| Formula | Symmetry | System | Method | Result |
|---|---|---|---|---|
| (001)-oriented tetragonal Pd3Cu21Ag2Ge10 surface | P4/mmm, No. 123 | - | ML-RPBE | Ead of H using RPBE 0.31 eV |
| Nb2Ga3Sn2C4 | P63/mmc | (0001) surface | an ML model of the study of adsorption in HSE06+D4 (starting from r2SCAN's structures) | ΔE_ads of O (HSE06-D4) 0.91 eV |
| (01-11)-oriented trigonal MgCe3Ga2 surface | P-3m1, No. 164 | - | an ML model of the study of adsorption in HSE06 (starting from r2SCAN's structures) | H adsorption energy (HSE06) -0.85 eV |
| (10-1)-oriented monoclinic Ag24NbSb7S32 surface | Cm, No. 8 | - | an ML model of the study of adsorption in HSE06+D4 (starting from r2SCAN+rVV10's structures) | ΔE_ads of O (HSE06-D4) 1.96 eV |
| PtNi2O4 | I41/a | (110) surface | an ML model of the study of adsorption in HSE06+D4 (starting from r2SCAN's structures) | ΔE_ads of S (HSE06-D4) -0.65 eV |
| (111)-oriented orthorhombic ZrTi2Cr3C6 surface | Cmmm, No. 65 | - | ML-RPBE | ΔE_OH* (RPBE) -0.69 eV |
| (0001)-oriented rhombohedral Tc3Pd surface | R-3m, No. 166 | - | ML-DFT-r2SCAN | r2SCAN-calculated hydrogen adsorption energy ΔE_H -0.46 eV |
| (001)-oriented orthorhombic Sc2Mn3V2Sn2O16 surface | Pmmn, No. 59 | - | an ML model of the study of adsorption in HSE06 (starting from r2SCAN's structures) | CO adsorption energy (HSE06) -0.41 eV |
| (001)-oriented orthorhombic Ta4AuC2 surface | F222, No. 22 | - | an ML model of the study of adsorption in HSE06 (starting from r2SCAN's structures) | H adsorption energy (HSE06) -1.07 eV |
| (10-14)-oriented rhombohedral LaTaC2 surface | R-3m, No. 166 | - | ML-RPBE | Ead of H using RPBE -0.71 eV |
| TaFe2B2 | I4/mmm | (001) surface | ML-DFT-r2SCAN | r²SCAN adsorption energy of H2O -0.92 eV |
| Th3Al4 | Immm | (001) surface | ML-RPBE | Ead of C using RPBE 1.53 eV |
| (112)-oriented tetragonal CaNiAs surface | I4_1md, No. 109 | - | ML-RPBE | Ead of H using RPBE -0.45 eV |
| (01-15)-oriented rhombohedral ordered Mg0.6Zn0.4O surface | R-3m, No. 166 | - | an ML model of the study of adsorption in HSE06 (starting from r2SCAN's structures) | OH adsorption energy (HSE06) 1.81 eV |
| (0001)-oriented hexagonal Ti3Cu surface | P6_3/mmc, No. 194 | - | ML-RPBE | Ead of H using RPBE -1.02 eV |
| (10-10)-oriented trigonal Sc3Cu2Sb5Pt2 surface | P-3m1, No. 164 | - | ML-DFT-r2SCAN | r2SCAN-calculated carbon adsorption energy ΔE_C 3.37 eV |
| (001)-oriented orthorhombic NiSO3 surface | Pnma, No. 62 | - | ML-RPBE | Ead of H using RPBE 0.85 eV |
| MnP4 | P-3m1 | (0001) surface | an ML model of the study of adsorption in HSE06+D4 (starting from r2SCAN's structures) | ΔE_ads of S (HSE06-D4) -0.30 eV |
| (10-10)-oriented hexagonal AlTi4Te3 surface | P6_3/mmc, No. 194 | - | ML-BEEF-vdW, on RPBE's structures | O adsorption energy (BEEF-vdW) -2.45 eV |
| (11-2)-oriented monoclinic SmTa5C6 surface | C2/m, No. 12 | - | ML-DFT-r2SCAN | r2SCAN-calculated fluorine adsorption energy ΔE_F -1.83 eV |
| (001)-oriented tetragonal Ca3Ti9Al4Ni9Pt3 surface | I-4m2, No. 119 | - | ML-DFT-r2SCAN | r2SCAN-calculated oxygen adsorption energy ΔE_O -1.93 eV |
| (110)-oriented cubic Ti2NbCu surface | Fm-3m, No. 225 | - | an ML model of the study of adsorption in HSE06+D4 (starting from r2SCAN's structures) | E_ads of CH3 (HSE06+D4) -0.48 eV |
| (100)-oriented cubic LuNiBi surface | F-43m, No. 216 | - | ML-RPBE | Ead of O using RPBE -1.06 eV |
| (110)-oriented tetragonal Lu2Au2Hf surface | P4/mbm, No. 127 | - | ML-RPBE | Ead of C using RPBE 1.29 eV |